Estimates, from a fitted model

ML-estimated Debye temperature [K]
Mn2AlNi2 | 389
Ta10.2Nb10.2Ge3.9Ir5.7 | 303
Ga0.9Ag2.1 (space group No. 189) | 236
CeCu2P2 | 323
CuGe | 330
ScFRh | 378
Ta1.5Ru0.5 | 320
Cs2TaB3O8 (space group No. 14) | 298
CoAs1.168P1.752 (space group No. 204) | 525
MnFeO | 421
Co7B3 | 545
ZrSn3 | 262
Ce3Mn7 | 237
ErFe0.0096Ni0.9504Sb | 313
Zr2Zn | 309
AgB3O5 | 428